# Predictions of a model fitted to DFT for possibly hypothetical materials

RbK2LaBr6 (space group R3, no. 146) by ML-HSE06 -> estimated band gap 5.85 eV
Ga3Nb12AsO36 (space group Cm) by ML-GW (G₀W₀@r2SCAN) -> estimated band gap 3.74 eV